Machine-learning estimates, not calculations

| formula | system | functional | binding energy (positive if they attract) (B_Hf(-2) + Ti_Hf(-2) → B_Hf–Ti_Hf(-4)) [eV] |
|---|---|---|---|
| monoclinic HfO2 | 1NN complex of one B atom in place of a host Hf atom with Ti at a site normally held by Hf | ML-HSE06 | -0.3 |